Vacancy-mediated Si self-diffusion in Sr2Si3 (strontium silicide) (No. 63) (path: the easiest) was studied in ML-r2SCAN on a learned potential's paths, where its migration barrier equals 0.86 eV. Vacancy-mediated S self-diffusion in KCuPaS3 (potassium copper protactinium sulfide) (No. 63) (ion charge: -2, path: the easiest) was studied in ML-HSE06 on a learned potential's paths, where its migration barrier equals 1.10 eV. Within ML-r2SCAN+U on a learned potential's paths, vacancy-mediated K self-diffusion in K3NaFe2O8 (potassium sodium iron oxide) (No. 164) (ion charge: 3, path: the easiest) is found to have a migration barrier of 0.59 eV. Within ML-HSE06 on a learned potential's paths, vacancy-mediated Mg self-diffusion in ordered Cd0.2Mg0.8Se (No. 119) (ion charge: 2, path: the easiest) is found to have a migration barrier of 0.87 eV. Sr diffusing interstitially in SrTa4O11 (strontium tantalum oxide) (No. 182) (ion charge: 2, path: the easiest) was studied in ML-r2SCAN on a learned potential's paths, where its migration barrier equals 2.05 eV. Within ML-r2SCAN+rVV10 on a learned potential's paths, vacancy-mediated Ir self-diffusion in Fe-Pt-Ir compound FePtIr6 (No. 12) (path: the easiest) is found to have a migration barrier of 2.31 eV. Ca diffusing interstitially in grossite CaAl4O7 (ion charge: 2, path: the easiest) was studied in ML-HSE06 on a learned potential's paths, where its migration barrier equals 1.11 eV. Vacancy-mediated O self-diffusion in WO (tungsten oxide) (No. 189) (path: the easiest) was studied in ML-r2SCAN on a learned potential's paths, where its migration barrier equals 2.11 eV.